Estimated by a model fitted to DFT

crystal	method	remark	work of separation [J/m²]
film of CoSi2(110) on CuAlS2(103)	ML-r2SCAN+rVV10	this method failed a lab check: work of separation	1.6
P6/mmm YCo5(0001) on R-3c Al2O3(0001)	ML-r2SCAN+rVV10	this method failed a lab check: work of separation	2.19
film of Nb3Al2C(110) on YGa2(11-20)	ML-r2SCAN+rVV10	-	2.84
P63/mmc Mo2GaC(0001) on Amm2 BaTiO3(100)	ML-r2SCAN+rVV10	this method failed a lab check: work of separation	2.69
Pm-3m ScAl3(100) on Fm-3m Al(110)	ML-r2SCAN+rVV10	-	1.99
film of LaCd(100) on Cu(111)	ML-r2SCAN+rVV10	-	2.56
F-43m BeTe(110) on F-43m ZnS(110)	ML-r2SCAN+rVV10	-	1.37
film of CuSe2(101) on TbAs(100)	ML-r2SCAN+rVV10	-	0.75
Pm-3m ScAl3(111) on R-3 CaSnF6(01-12)	ML-r2SCAN+rVV10	this method failed a lab check: work of separation	0.81
Cmc21 WP2(111) on Pm-3m TmTl(111)	ML-r2SCAN+rVV10	-	2.84
Fm-3m Pd(111) on Pbca ZnAs(100)	ML-r2SCAN+rVV10	this method failed a lab check: work of separation	2.54
film of Ho(10-10) on V5Si3(110)	ML-r2SCAN+rVV10	-	3.58
film of LaMg3(100) on B6O(01-12)	ML-r2SCAN+rVV10	this method failed a lab check: work of separation	3.23
film of MoSi2(110) on CdAs2(100)	ML-r2SCAN+rVV10	this method failed a lab check: work of separation	1.53
film of ZrTe(10-10) on Y2MoO6(010)	ML-r2SCAN+rVV10	this method failed a lab check: work of separation	0.93
film of VNi3(001) on PrOCl(001)	ML-r2SCAN+rVV10	this method failed a lab check: work of separation	0.82
B-terminated ReB2(0001)/Al(001) interface	ML-r2SCAN+rVV10	this method has passed no lab check, and failed one on pairs that react	2.21
film of Cs2PtCl6(111) on Rb2PtS2(011)	ML-r2SCAN+rVV10	-	0.49
film of TaB2(10-11) on Ta2Ni(110)	ML-r2SCAN+rVV10	-	4.91
film of Nb(110) on NiAs(10-11)	ML-r2SCAN+rVV10	-	3.98
film of Nb6C5(110) on Mg3Sb2(10-11)	ML-r2SCAN+rVV10	this method failed a lab check: work of separation	1.72
YTaO4(−111)/CuAu(101) interface	ML-r2SCAN+rVV10	this method failed a lab check: a work of adhesion's change between two substrates	0.76
film of CuMnAs(100) on TaSb2(10-1)	ML-r2SCAN+rVV10	-	1.51
film of InBi(102) on Cu(100)	ML-r2SCAN+rVV10	-	1.5
Y(0001) on InTaO4(010) (wolframite structure)	ML-r2SCAN+rVV10	this method failed a lab check: a work of adhesion's change between two substrates	3.29
film of PdAs2(100) on LiI(100)	ML-r2SCAN+rVV10	this method failed a lab check: work of separation	0.45
film of ZrH2(101) on TiSi2(001) [Cmcm]	ML-r2SCAN+rVV10	-	2.45
Pm-3n Nb3Au(100) on P-6m2 ZrTe(10-11)	ML-r2SCAN+rVV10	-	3.15
Bi2O3(010)/Al3Sc(111) interface	ML-r2SCAN+rVV10	this method failed a lab check: a work of adhesion's change between two substrates	1.2
film of RuAl(100) on Ba2In2O5(100)	ML-r2SCAN+rVV10	this method failed a lab check: work of separation	3.12
film of YPt3(111) on Ac(110)	ML-r2SCAN+rVV10	-	2.84
P-3m1 Ni2In3(0001) on Pm-3m NdHg(110)	ML-r2SCAN+rVV10	-	1.95